{"formula": "MnBaOS", "sg": "No. 62", "xc": "ML-r²SCAN shifted to the HSE06 gap", "refractive index at 589 nm (along c)": 2.16}
{"formula": "Y3Pt4In2", "sg": "C2/m", "xc": "ML-r²SCAN", "interband ε2 (3 eV)": 10.6}
{"formula": "PrVO₄ (praseodymium vanadate)", "sg": "No. 63", "case": "vanadium on the Pr site", "xc": "ML-HSE06", "remark": "further charges may be stable; 4f levels left out", "transition level below conduction band (+1/0) [eV]": 2.51}
{"formula": "NiSnLa₂O₆", "sg": "No. 148", "xc": "ML-HSE06", "refractive index": 2.10}
{"formula": "RhPd₂Sn₄MgY₂", "sg": "No. 11", "xc": "ML-r²SCAN", "resistivity times mean free path along best axis [×10⁻¹⁶ Ω m²]": 15.6}
{"formula": "ZnNaSbS₃", "sg": "No. 15", "xc": "ML-r²SCAN", "Young's modulus [GPa]": 39.4}
{"formula": "Na4ScRh3O8", "sg": "R-3m", "xc": "ML-r²SCAN", "hole density of states mass [m_e]": 7.3}
{"formula": "Zn₃NiSc₄", "sg": "No. 123", "xc": "ML-r²SCAN", "states at Fermi level [per eV per atom]": 0.70}
{"formula": "Gd₂Rb₂As₂O", "sg": "No. 8", "xc": "ML-r²SCAN+rVV10", "distance to the next valence band [eV]": 0.159}
{"formula": "La3TlI6Br8", "sg": "C2/m", "xc": "ML-r²SCAN+rVV10", "vibrational free energy (298 K) [meV/atom]": -80}
{"formula": "Mg8ZnSb5", "sg": "P-6m2", "xc": "ML-r²SCAN+rVV10", "transverse sound speed [km/s]": 2.01}
{"formula": "Sc₆Ir₄Gd", "sg": "No. 121", "xc": "ML-r²SCAN", "hydrostatic bulk modulus [GPa]": 114}